compound	symmetry	case	theory	defect formation energy [eV]
Sc2(HPO3)3	Pnma	neutral phosphorus vacancy defect, P-rich	ML-r²SCAN	8.32
Sr7W6O21	R-3	neutral O vacancy, O-rich	ML-r²SCAN	5.47
Sr2GeO4	P21/c	neutral Ge vacancy, Ge-rich	ML-r²SCAN	8.85
Ca2IrNbO6	C2/m	neutral oxygen vacancy defect, O-rich	ML-r²SCAN	4.43
Ca2LaAl3Pb2O12	I41/acd	neutral oxygen vacancy defect, O-rich	ML-r²SCAN+rVV10	2.96
La2GdInAl2O9	C2/c	neutral oxygen vacancy defect, O-rich	ML-r²SCAN	5.30
Ca2InGe2	P4/mbm	neutral Ca vacancy, Ca-rich	ML-r²SCAN	2.67
Ba4Ru2O9	P63/mcm	neutral O vacancy, O-rich	ML-r²SCAN	3.49
CrTaF6	I4/mmm	neutral fluorine vacancy defect, F-rich	ML-r²SCAN+U	5.66
Sc3Mn3Zr2O10	P-1	neutral oxygen vacancy defect, O-rich	ML-r²SCAN+U	5.98
NaRhS2	P21/m	neutral S vacancy, S-rich	ML-r²SCAN	2.48
CaHf2ZrCd2O9	Pbcm	neutral oxygen vacancy defect, O-rich	ML-r²SCAN	4.91
Y2Ag	P63/mmc	neutral yttrium vacancy defect, Y-rich	ML-r²SCAN	1.67
Pd3Pt3In2	Pmmm	neutral In vacancy, In-rich	ML-r²SCAN	3.04
ZnFeTe3	Pnma	neutral Te vacancy, Te-rich	ML-r²SCAN+U	1.16
Sr2Au4Cu3Al	P-4m2	neutral aluminum vacancy defect, Al-rich	ML-r²SCAN	1.20